Machine-learning estimates, not calculations

ML-predicted HSE06 gives In on Hf's site next to interstitial O in polar orthorhombic HfO2 a binding energy (positive if they attract) (In_Hf(0) + O_i(+2) → In_Hf–O_i(+2)) of 0.62 eV.